Predictions of a model fitted to DFT for materials that may not exist (not simulated directly):

With ML-r²SCAN, we obtain for Ca2Si5O12 in Ima2 a high-frequency dielectric constant of 2.50. With ML-r²SCAN, we obtain for NaCdMgAlS4 in I-4 an ε_elec from r2SCAN of 4.16. Calculations on Ag2Ti3O6(O2) in Cmcm with ML-HSE06 yield a high-frequency dielectric constant of 6.96. Calculations on ErYAl2O6 in Cm with ML-HSE06, on the structure from r2SCAN yield a high-frequency dielectric constant of 3.67. Calculations on CeSb3S6 in P21/m with ML-r²SCAN yield a high-frequency dielectric constant of 9.0. Calculations on ScBi2O4Cl in P4/mmm with ML-HSE06 yield a high-frequency dielectric constant of 5.07. Calculations on Dy2BiPO6 in P21/c with ML-HSE06 yield a high-frequency dielectric constant of 4.53. Calculations on CsMnF4 in P21/c with ML-HSE06 yield a high-frequency dielectric constant of 2.37.